Estimates from a network trained on simulations (not simulated directly)

ML-r2SCAN predicts that ScTa2Pd3 in #123 has a lowest plasmon of 12.3 eV.

ML-r2SCAN predicts that Mg2RuCoAs2 in #174 has a lowest plasmon of 19.0 eV.